Estimates for ideal, clean interfaces

With surrogate r2SCAN+rVV10, we obtain for orthorhombic ZrSi2(010) covered by hexagonal AlB2(10-11) a work of separation of 2.81 J/m². With surrogate r2SCAN+rVV10, we obtain for cubic YSb(100) covered by orthorhombic CrB4(100) a work of separation of 2.64 J/m².